Machine-learning estimates, not calculations

## monoclinic hafnium oxide, H–C defect pair (H_i–C_i)
ML-estimated HSE06 results
binding energy (isolated defects minus complex) for neutral pair from neutral constituents: 3.05 eV

## 4H-silicon carbide, vanadium-on-Si substitution neighboring a Ru-on-C substitution
estimated HSE06 results
binding energy (isolated defects minus complex) for (Ru_C–vanadium_Si)^+ formed from Ru_C^+ + vanadium_Si^0: 1.95 eV

## α-Al2O3 (R-3c), Li on Al's site next to Mg on Al's site
estimated HSE06 results
binding energy (isolated defects minus complex) for (Li_Al–Mg_Al)^+ formed from Li_Al^+ + Mg_Al^0: 0.74 eV

## silicon (Si), Si–Co defect pair (Si_i–Co_i)
surrogate HSE06 results
binding energy (isolated defects minus complex) for neutral pair from neutral constituents: 1.56 eV